Machine-learning estimates, not calculations

Formula & Method & Remark & Result \\
\hline
α-Al(111)/β-TeO$_{3}$(10$\bar{1}$1) junction & estimated r²SCAN+rVV10 & this method failed a lab check: work of separation & work per unit area to separate the interface into two free surfaces 5.74 J/m^2 \\
hexagonal Zn(10$\bar{1}$0)/orthorhombic YSi(010) junction & estimated r²SCAN+rVV10 & - & work per unit area to separate the interface into two free surfaces 1.94 J/m^2 \\
P4/mbm V3B2(110) on Fddd Ag2SO4(011) & estimated r²SCAN+rVV10 & this method failed a lab check: work of separation & work per unit area to separate the interface into two free surfaces 2.65 J/m^2 \\
monoclinic CuAl(11$\bar{2}$)/tetragonal InGaSb$_{2}$(112) [zincblende (110)] junction & estimated r²SCAN+rVV10 & this method failed a lab check: work of separation & work per unit area to separate the interface into two free surfaces 1.27 J/m^2 \\
tetragonal MoSi$_{2}$(101)/rhombohedral LaAlO$_{3}$(11$\bar{2}$0) junction & estimated r²SCAN+rVV10 & this method failed a lab check: work of separation & work per unit area to separate the interface into two free surfaces 1.48 J/m^2 \\
α-W(100)/trigonal MgBe$_{2}$N$_{2}$(10$\bar{1}$1) junction & estimated r²SCAN+rVV10 & this method failed a lab check: work of separation & work per unit area to separate the interface into two free surfaces 1.74 J/m^2 \\
D0a Cu$_{3}$Al(001)/hexagonal YSi$_{2}$(10$\bar{1}$1) junction & estimated r²SCAN+rVV10 & - & work per unit area to separate the interface into two free surfaces 2.26 J/m^2 \\
Pnna BiTaO4(010) on C2/c Nb2O5(100) & estimated r²SCAN+rVV10 & - & work per unit area to separate the interface into two free surfaces 0.36 J/m^2 \\
hexagonal LaGa$_{2}$(10$\bar{1}$2)/hexagonal NbN(10$\bar{1}$0) junction & estimated r²SCAN+rVV10 & - & work per unit area to separate the interface into two free surfaces 1.87 J/m^2 \\
tetragonal Pd$_{4}$Se(100)/face-centered cubic Pd(100) junction & estimated r²SCAN+rVV10 & - & work per unit area to separate the interface into two free surfaces 3.55 J/m^2 \\
film of Cd(0001) on NaTaO$_{3}$(120) & estimated r²SCAN+rVV10 & this method failed a lab check: a work of adhesion's change between two substrates & reversible work per unit area to separate the interface into two free surfaces 0.37 J/m^2 \\
orthorhombic Pd$_{7}$Se$_{4}$(100)/tetragonal Nb$_{3}$Si(100) junction & estimated r²SCAN+rVV10 & - & work per unit area to separate the interface into two free surfaces 4.2 J/m^2 \\
Fm-3m TbAs(100) on P-6m2 ZrTe(10-10) & estimated r²SCAN+rVV10 & - & work per unit area to separate the interface into two free surfaces 0.47 J/m^2 \\
C2/m CuAl(11-2) on R-3m RbTbS2(10-14) & estimated r²SCAN+rVV10 & this method failed a lab check: work of separation & work per unit area to separate the interface into two free surfaces 0.91 J/m^2 \\
hexagonal YSi$_{2}$(11$\bar{2}$0)/orthorhombic YGe(010) junction & estimated r²SCAN+rVV10 & - & work per unit area to separate the interface into two free surfaces 1.59 J/m^2 \\
orthorhombic Sn$_{2}$S$_{3}$(001)/orthorhombic Ag$_{3}$PS$_{4}$(100) junction & estimated r²SCAN+rVV10 & - & work per unit area to separate the interface into two free surfaces 0.27 J/m^2 \\
cubic PdCu$_{3}$(111)/cubic RhSi(110) junction & estimated r²SCAN+rVV10 & - & work per unit area to separate the interface into two free surfaces 3.2 J/m^2 \\
orthorhombic perovskite SrNbO$_{3}$(010)/antifluorite Rh$_{2}$P(110) junction & estimated r²SCAN+rVV10 & - & work per unit area to separate the interface into two free surfaces 2.23 J/m^2 \\
hexagonal Hf(10$\bar{1}$0)/tetragonal TiAl(001) junction & estimated r²SCAN+rVV10 & - & work per unit area to separate the interface into two free surfaces 3.97 J/m^2 \\
rhombohedral ZnCO$_{3}$(10$\bar{1}$4)/cubic KBr(100) junction & estimated r²SCAN+rVV10 & - & work per unit area to separate the interface into two free surfaces 0.37 J/m^2 \\
α-Tl(10$\bar{1}$1)/tetragonal TeO$_{2}$(101) junction & estimated r²SCAN+rVV10 & this method failed a lab check: work of separation & work per unit area to separate the interface into two free surfaces 0.59 J/m^2 \\
tetragonal Ba$_{2}$HfS$_{4}$(110)/tetragonal Ga$_{2}$Te$_{5}$(100) junction & estimated r²SCAN+rVV10 & - & work per unit area to separate the interface into two free surfaces 0.34 J/m^2 \\
orthorhombic Ti$_{3}$B$_{4}$(001)/cubic InSb(110) junction & estimated r²SCAN+rVV10 & this method failed a lab check: work of separation & work per unit area to separate the interface into two free surfaces 1.94 J/m^2 \\
orthorhombic ScGe(111)/orthorhombic Pd$_{2}$B(101) junction & estimated r²SCAN+rVV10 & - & work per unit area to separate the interface into two free surfaces 2.73 J/m^2 \\
cubic HfW$_{2}$(111)/Cu3Au-type HfIr$_{3}$(111) junction & estimated r²SCAN+rVV10 & - & work per unit area to separate the interface into two free surfaces 6.07 J/m^2 \\
C2 Ni5Ge3(100) on Pmmm KAuO2(011) & estimated r²SCAN+rVV10 & this method failed a lab check: work of separation & work per unit area to separate the interface into two free surfaces 1.42 J/m^2 \\
tetragonal TiAl(101)/monoclinic NbAs$_{2}$(10$\bar{1}$) junction & estimated r²SCAN+rVV10 & - & work per unit area to separate the interface into two free surfaces 2.39 J/m^2 \\
cubic CoGa(110)/cubic GaAs(110) junction & estimated r²SCAN+rVV10 & this method failed a lab check: work of separation & work per unit area to separate the interface into two free surfaces 1.54 J/m^2 \\
tetragonal SnF$_{4}$(001)/cubic BaS(100) junction & estimated r²SCAN+rVV10 & - & work per unit area to separate the interface into two free surfaces 0.36 J/m^2 \\
film of Cu$_{3}$Au(111) on ZnWO$_{4}$(010) & estimated r²SCAN+rVV10 & this method failed a lab check: a work of adhesion's change between two substrates & reversible work per unit area to separate the interface into two free surfaces 0.77 J/m^2 \\
P63/mmc Ti(0001) on F-43m GaP(100) & estimated r²SCAN+rVV10 & this method failed a lab check: work of separation & work per unit area to separate the interface into two free surfaces 3.65 J/m^2 \\
Cmcm VB(010) on Fm-3m NiO(100) & estimated r²SCAN+rVV10 & this method failed a lab check: work of separation & work per unit area to separate the interface into two free surfaces 3.58 J/m^2 \\